## Hf4P2C [Pbam]
ML-r2SCAN meta-GGA results
imaginary part of the interband dielectric function at 0.75 eV: 33.3

## BaGeSb2 [I4/mcm]
ML-r2SCAN+rVV10 results
imaginary part of the interband dielectric function at 0.75 eV: 3.89

## Ga4 Ni3 O2 Zn1 [P-4m2]
ML-r2SCAN meta-GGA results
imaginary part of the interband dielectric function at 0.75 eV: 31.8

## NiPt6Cu intermetallic [P-3m1]
ML-r2SCAN meta-GGA results
imaginary part of the interband dielectric function at 0.75 eV: 86